{"compound": "Ag2CdGeSe4", "space_group": "Pna21", "method": "ML-r2SCAN", "formation enthalpy [eV/atom]": -0.38}